Estimated by a model fitted to DFT

Within surrogate r2SCAN, Ca substituting Sc and migrating via a Sc vacancy in the -4 charge state in Sc2O3 [Ia-3] (bixbyite) is found to have a migration enthalpy of 2.54 eV.